Estimates for ideal, clean interfaces

P-62m TaN(11-20) covered by I4_1/amd YSi2(103) by estimated r2SCAN+rVV10 → work of separation 1.94 J/m²